compound & symmetry & case & functional & remark & result \\
\hline
TcCo3CrNb3F24 & I-42d & - & ML-r2SCAN+U & - & effective mass of a hole (m*_h) 29.7 m_e \\
InxGa1−xAs (x = 0.4375)/InxGa1−xAs (x = 0.25) heterostructure, coherently strained to (001)-oriented AlAs0.875P0.125 & - & - & ML-HSE06+SOC & this method failed a lab check & conduction band offset E_c(In0.25Ga0.75As) − E_c(In0.4375Ga0.5625As) 0.09 eV \\
VInMgS4 & Imma & - & ML-r²SCAN & - & effective mass of electrons 1.83 m_e \\
Ba2ZrO4 & Pbam & O migration by the vacancy mechanism, charge: -2, path: the easiest & ML-r2SCAN on a learned potential's paths & - & migration energy 0.44 eV \\